Estimates, from a fitted model

For each compound: ML-estimated electron work function [electron-volts]; ML-estimated thermal conductivity [W/(cm K)]
TlBi0.13Sb0.87Te2: 4.76 0.0080
hexagonal CaZnSi (P6_3/mmc): 3.56 0.0403
ScNb6: 3.94 0.223
Te0.92S0.08: 4.97 0.0119
Cd(BiTe2)2: 5.04 0.0087
TiC0.0192N0.9408: 3.17 0.61
La0.7Sr0.3B6: 2.51 0.57
cubic Fe2Os (Fd-3m): 4.65 0.347
RbGa2As2: 2.83 0.0246
cubic CH5N2SnCl3 (Pm-3m): 5.02 0.0105
Na2TeI6: 5.02 0.00491
Cu0.6128Na0.1532Ag0.257In1.008Te1.969: 4.94 0.0119
rhombohedral TlSb0.49Bi0.51Te2 (R-3m): 4.74 0.0078
Ta3Si4: 4.66 0.163
cubic La0.75Ce0.25B5.86 (Pm-3m): 2.41 0.62
rhombohedral GeP2S6 (R3): 5.27 0.0249
La0.73Sr0.27B6: 2.51 0.60
Ge3Mn: 4.47 0.098
RhEu: 2.93 0.152
tetragonal CsRu2As2 (I4/mmm): 1.87 0.080
CeRh3W: 3.74 0.091
Pt0.08Re0.92: 5.12 0.375
Hg0.4Ca0.6TiO3: 4.70 0.0187
NdVTe4: 4.85 0.0234